1. RhSn/c-BN(110) interface: ML-r2SCAN with HSE06 band edges (remark: this method failed a lab check) Ec − EF at the interface 2.70 eV
2. Ta5B6 on AlP(001): ML-r2SCAN with HSE06 band edges (remark: this method failed a lab check) Ec − EF at the interface 0.67 eV
3. Os/AlN(0001) interface: ML-r2SCAN with HSE06 band edges (remark: this method failed a lab check) Ec − EF at the interface 3.40 eV
4. RhGa on Si(001), with segregated S: ML-r2SCAN with HSE06 band edges (remark: this method failed a lab check) Ec − EF at the interface 0.51 eV
5. Fe3Ga/Si(111) interface, with interfacial Ca: ML-r2SCAN with HSE06 band edges (remark: this method failed a lab check) Ec − EF at the interface 0.31 eV
6. Ta2Co/SiGe(110) interface: ML-r2SCAN with HSE06 band edges (remark: this method failed a lab check) Ec − EF at the interface 0.65 eV
7. BaSi/GaN(10-10) interface: ML-r2SCAN with HSE06 band edges (remark: this method failed a lab check) Ec − EF at the interface 0.88 eV
8. Y2Au/3C-SiC(110) interface: ML-r2SCAN with HSE06 band edges (remark: this method failed a lab check) Ec − EF at the interface 0.66 eV
9. V3Ir on Si(110): ML-r2SCAN with HSE06 band edges (remark: this method failed a lab check) Ec − EF at the interface 0.57 eV
10. ScB12/SiGe(100) interface: ML-r2SCAN with HSE06 band edges (remark: this method failed a lab check) Ec − EF at the interface 0.54 eV
11. VRh on ZnSe(110): ML-r2SCAN with HSE06 band edges (remark: this method failed a lab check) Ec − EF at the interface 0.79 eV
12. Ta3Sn/SiGe(100) interface: ML-r2SCAN with HSE06 band edges (remark: this method failed a lab check) Ec − EF at the interface 0.61 eV